Machine-learning estimates, not calculations

surrogate HSE06 hybrid DFT run on 4H-SiC [P63mc], interstitial Cl next to interstitial N finished: binding energy (positive if they attract) (Cl_i(+1) + N_i(0) → Cl_i–N_i(+1)) = 1.16 eV
ML-HSE06 hybrid DFT run on bixbyite In2O3, N–C defect pair (N_O–C_In) (remark: shallow levels aren't counted) finished: transition level above valence band (+3/+2) = 1.71 eV
estimated HSE06 hybrid DFT run on wurtzite ZnO [P63mc], K on Zn's site next to interstitial F (remark: shallow levels aren't counted) finished: transition level below conduction band (0/-1) = 1.84 eV
surrogate r2SCAN meta-GGA run on tetragonal SrTiO3, Mo hopping between interstitial positions, +3 charge state finished: migration barrier = 2.15 eV
ML-estimated HSE06 hybrid DFT run on rutile GeO2 [P42/mnm, #136], Cu–Sc defect pair (Cu_i–Sc_Ge) (remark: shallow levels aren't counted) finished: transition level above valence band (+2/+1) = 0.45 eV
estimated r2SCAN meta-GGA run on rock-salt TiN, vacancy-mediated Cu diffusion on the N sublattice finished: migration barrier = 3.28 eV
ML-predicted HSE06 hybrid DFT run on zinc-blende GaSb, Ga–C defect pair (Ga_Sb–C_Sb) (remark: shallow levels aren't counted) finished: transition level above valence band (-2/-3) = 0.46 eV
surrogate r2SCAN meta-GGA run on bixbyite Sc2O3, C hopping between interstitial positions, neutral finished: migration barrier = 2.34 eV
surrogate HSE06 hybrid DFT run on 2H-WS2, Re–Ni defect pair (Re_W–Ni_W) finished: binding energy (positive if they attract) (Ni_W(-1) + Re_W(+1) → Ni_W–Re_W(0)) = 0.52 eV
ML-predicted HSE06 hybrid DFT run on diamond cubic Si, Sn–Au defect pair (Sn_Si–Au_Si) finished: binding energy (positive if they attract) (Au_Si(0) + Sn_Si(0) → Au_Si–Sn_Si(0)) = 0.22 eV
estimated HSE06 hybrid DFT run on ferroelectric orthorhombic HfO2, O–Be defect pair (O_i–Be_Hf) finished: binding energy (positive if they attract) (between neutral defects) = 1.97 eV
ML-predicted r2SCAN meta-GGA run on zinc-blende CdTe, Br hopping between interstitial positions, -1 charge state finished: migration barrier = 0.85 eV
ML-estimated r2SCAN meta-GGA run on BAs [F-43m], I migration by the interstitial mechanism, zinc-blende, charge +1 finished: migration barrier = 2.16 eV
ML-HSE06 hybrid DFT run on cubic diamond (C), C–O defect pair (C_i–O_C) finished: binding energy (positive if they attract) (O_C(+1) + C_i(0) → O_C–C_i(+1)) = 4.61 eV
ML-HSE06 hybrid DFT run on zinc-blende AlAs [F-43m], Cl on As's site next to Mg on Al's site (remark: shallow levels aren't counted) finished: transition level above valence band (+1/0) = 1.71 eV
ML-predicted HSE06 hybrid DFT run on zinc-blende ZnTe, vacancy-mediated Ta diffusion on the Zn sublattice, +1 charge state finished: migration barrier = 1.63 eV
ML-estimated HSE06 hybrid DFT run on diamond-cubic Ge [Fd-3m, #227], Au–Al defect pair (Au_Ge–Al_Ge) (remark: shallow levels aren't counted) finished: transition level above valence band (-1/-2) = 0.47 eV
estimated HSE06 hybrid DFT run on HfZrO4 [Pc, #7], Na–Y defect pair (Na_i–Y_Zr), atomically ordered alloy finished: binding energy (positive if they attract) (Y_Zr(-1) + Na_i(-1) → Y_Zr–Na_i(-2)) = 0.1 eV
ML-estimated HSE06 hybrid DFT run on θ-Al2O3 [C2/m, #12], H–Cl defect pair (H_i–Cl_i) finished: binding energy (positive if they attract) (Cl_i(-1) + H_i(+1) → Cl_i–H_i(0)) = 1.61 eV
ML-HSE06 hybrid DFT run on zinc-blende GaAs [F-43m, #216], Be–Al defect pair (Be_Ga–Al_Ga) finished: binding energy (positive if they attract) (between neutral defects) = -0.02 eV
ML-predicted r2SCAN meta-GGA run on monoclinic ZrO2, Al hopping between interstitial positions, +3 charge state finished: migration barrier = 2.21 eV
ML-estimated HSE06 hybrid DFT run on orthorhombic YF3, vacancy-mediated S diffusion on the F sublattice, +2 charge state finished: migration barrier = 1.24 eV
ML-HSE06 hybrid DFT run on monoclinic Ga2O3, O–Se defect pair (O_i–Se_O) (remark: shallow levels aren't counted) finished: transition level above valence band (+4/+2) = 0.88 eV
surrogate r2SCAN meta-GGA run on fluorite-type CaF2, Ga hopping between interstitial positions, +1 charge state finished: migration barrier = 1.25 eV
ML-predicted r2SCAN meta-GGA run on zircon-type HfSiO4, Fe hopping between interstitial positions, +1 charge state finished: migration barrier = 0.5 eV
ML-estimated HSE06 hybrid DFT run on 2H-MoS2, N–Re defect pair (N_i–Re_Mo) finished: binding energy (positive if they attract) (Fermi level at mid-gap) = 0.65 eV
ML-estimated HSE06 hybrid DFT run on cubic ZnSe, F–F defect pair (F_i–F_Se) finished: binding energy (positive if they attract) (F_Se(+1) + F_i(-1) → F_Se–F_i(0)) = 1.26 eV
ML-HSE06 hybrid DFT run on InGaZnO4 [P2/m], Fe on Zn's site next to Ga on Zn's site, an ordered alloy finished: binding energy (positive if they attract) (Fe_Zn(0) + Ga_Zn(+1) → Fe_Zn–Ga_Zn(+1)) = 0.09 eV
ML-estimated HSE06 hybrid DFT run on β-Si3N4, Ge–Fe defect pair (Ge_Si–Fe_Si) (remark: shallow levels aren't counted) finished: transition level below conduction band (-1/-2) = 1.82 eV
surrogate HSE06 hybrid DFT run on CuAu-I ordered InGaAs2 [P-4m2], B on Ga's site next to interstitial K, an ordered alloy finished: binding energy (positive if they attract) (between neutral defects) = -0.03 eV
ML-predicted HSE06 hybrid DFT run on wurtzite GaN, F–Ti defect pair (F_i–Ti_Ga) finished: binding energy (positive if they attract) (Fermi level at the valence band's top) = -0.01 eV
estimated HSE06 hybrid DFT run on zinc-blende SiGe, O–N defect pair (O_i–N_Si), atomically ordered alloy finished: binding energy (positive if they attract) (N_Si(-1) + O_i(0) → N_Si–O_i(-1)) = 0.79 eV